Estimates for ideal, clean interfaces

We ran ML-predicted r2SCAN+rVV10 on the Ca(001)/Ta-terminated Ta₂N(101̄1) (ε-Fe2N structure) interface (remark: this method has passed no lab check, and failed one on pairs that react) and found that its W_sep is 2.51 J m-2.
We ran ML-predicted r2SCAN+rVV10 on orthorhombic IrGe(101)/trigonal Ta₂C(011̄1) and found that its W_sep is 3.66 J m-2.
When tetragonal CdAs₂(100)/trigonal Ge₂As₂Te₅(0001) is calculated with ML-predicted r2SCAN+rVV10, the W_sep is 0.48 J m-2.
When orthorhombic ZrSi(010)/hexagonal Ru(101̄1) is calculated with ML-predicted r2SCAN+rVV10, the W_sep is 5.02 J m-2.
We ran ML-predicted r2SCAN+rVV10 on the Pd(001)/Ga₂O₃(112̄0) (corundum structure) interface (remark: this method failed a lab check: a work of adhesion's change between two substrates) and found that its W_sep is 1.36 J m-2.
We ran ML-predicted r2SCAN+rVV10 on cubic ScB₁₂(100)/MoSi2-type TaNi₂(110) and found that its W_sep is 4.41 J m-2.
We ran ML-predicted r2SCAN+rVV10 on TiSi₂(010) (Cmcm)/rhombohedral MnTiO₃(0001) (remark: this method failed a lab check: work of separation) and found that its W_sep is 1.74 J m-2.
When α-Al(111)/cubic Ag₂O(100) is calculated with ML-predicted r2SCAN+rVV10 (remark: this method failed a lab check: work of separation), the W_sep is 2.96 J m-2.
We ran ML-predicted r2SCAN+rVV10 on C2/m TaSb2(20-1) on Pnnm CaCl2(010) (remark: this method failed a lab check: work of separation) and found that its W_sep is 0.2 J m-2.
We ran ML-predicted r2SCAN+rVV10 on rhombohedral AgScO₂(011̄2)/thortveitite-type Lu₂Si₂O₇(010) and found that its W_sep is 1.56 J m-2.
When perovskite CaSnO₃(100)/rhombohedral BiFeO₃(112̄0) is calculated with ML-predicted r2SCAN+rVV10, the W_sep is 2.95 J m-2.
When orthorhombic Ir₃Si₄(100)/tetragonal Zr₃GeO₈(101) is calculated with ML-predicted r2SCAN+rVV10 (remark: this method failed a lab check: work of separation), the W_sep is 2.26 J m-2.